Predictions of a model fitted to DFT for known or invented materials.

Formula, Method, Shortest interatomic distance across the interface [Å]
P4/nmm SnO(001) on P4/nmm CaHI(001), ML-r2SCAN+rVV10, 3.9
"BaNb7O9(001) (P4/mmm) with a Ni2Si(101) (Pnma) overlayer, lattice match 2", ML-r2SCAN+rVV10, 1.9
ThTe(110) (Pm-3m) with a W(110) (Im-3m) overlayer, ML-r2SCAN+rVV10, 2.8
NdMg2(111) (Fd-3m) with a TiGe2(001) (Fddd) overlayer, ML-r2SCAN+rVV10, 2.7
BaSnO3(100) (Pm-3m) with a Sb2S3(100) (Pnma) overlayer, ML-r2SCAN+rVV10, 2.2
"P63/mmc CuScO2(10-10) on F-43m BeSe(110), fit 2", ML-r2SCAN+rVV10, 1.5
I41/amd MoB(001) on Fm-3m Ca(100), ML-r2SCAN+rVV10, 2.5
CoSi2(111) (Fm-3m) with a CeO2(111) (Fm-3m) overlayer, ML-r2SCAN+rVV10, 1.7
ZrAl3(001) (I4/mmm) with a KErTe2(11-20) (R-3m) overlayer, ML-r2SCAN+rVV10, 2.8
K2Se(110) (Fm-3m) with an IrO2(100) (P42/mnm) overlayer, ML-r2SCAN+rVV10, 2.4
MgTe2(100) (Pa-3) with a LiB3O5(100) (Pna21) overlayer, ML-r2SCAN+rVV10, 2.1
P63/mmc Mg(0001) on Ia-3 Y2O3(110), ML-r2SCAN+rVV10, 2.0
ZnCl2(010) (Pna21) with an Al2O3(0001) (R-3c) overlayer, ML-r2SCAN+rVV10, 2.0
"AlN(11-20) (P63mc) with a Na(110) (Im-3m) overlayer, lattice match 2", ML-r2SCAN+rVV10, 2.4
InAs(110) (F-43m) with a Nb2O5(100) (C2/c) overlayer, ML-r2SCAN+rVV10, 2.2
ZnAl2O4(110) (Fd-3m) with an InAs(110) (F-43m) overlayer, ML-r2SCAN+rVV10, 2.2
MoTe2(0001) (P63/mmc) with a CrSb(0001) (P63/mmc) overlayer, ML-r2SCAN+rVV10, 2.8
C2/m Al2O3(100) on I-42d CuGaS2(101), ML-r2SCAN+rVV10, 2.1
Sr3V2O8(0001) (R-3m) with a NiSb(10-10) (P63/mmc) overlayer, ML-r2SCAN+rVV10, 3.2
I41md NbP(001) on C2/m NbAs2(10-1), ML-r2SCAN+rVV10, 2.5
TiN(100) (Fm-3m) with a PaIr3(100) (Pm-3m) overlayer, ML-r2SCAN+rVV10, 2.1
SrTiO3(100) (Pm-3m) with a Ti3AlN(100) (Pm-3m) overlayer, ML-r2SCAN+rVV10, 2.0
InGaO3(0001) (P63/mmc) with a Mg(0001) (P63/mmc) overlayer, ML-r2SCAN+rVV10, 1.9
CaGeN2(001) (I-42d) with a Si(110) (Fd-3m) overlayer, ML-r2SCAN+rVV10, 1.7
F-43m AlAs(110) on P-3m1 BaMg2P2(0001), ML-r2SCAN+rVV10, 2.4
R-3c Al2O3(01-12) on R-3m CdCl2(0001), ML-r2SCAN+rVV10, 2.9
P213 RhSi(110) on P3121 AlPO4(0001), ML-r2SCAN+rVV10, 1.6
LaNi2(100) (Fd-3m) with a LaTe(100) (Fm-3m) overlayer, ML-r2SCAN+rVV10, 2.5
BaTiO3(210) (P4mm) with a Cu2SiS3(010) (Cc) overlayer, ML-r2SCAN+rVV10, 1.7
Fm-3m Ag(100) on P4/mmm FePt(001), ML-r2SCAN+rVV10, 2.7
ZnSnF6(01-12) (R-3) with a TiSb2(101) (I4/mcm) overlayer, ML-r2SCAN+rVV10, 2.0
"P3121 GaPO4(0001) on R3m InGaZnO4(11-20), fit 2", ML-r2SCAN+rVV10, 1.8